GdMn2In2 (I4/mmm) / ML-DFT (r2SCAN) / K: 66 GPa
Hf2Tc2C3 (C2/m) / ML-DFT (r2SCAN) / unscreened Drude plasma frequency ħω_p: 3.1 eV
monoclinic S5SiSnSr4Te5Zn2 (P21/c) / ML-DFT (r2SCAN) / non-SOC r2SCAN band gap: 1.1 eV
triclinic Al8Be8N24Si7V (P1) / ML-DFT (r2SCAN) / formation energy with SOC: -1.4 eV per atom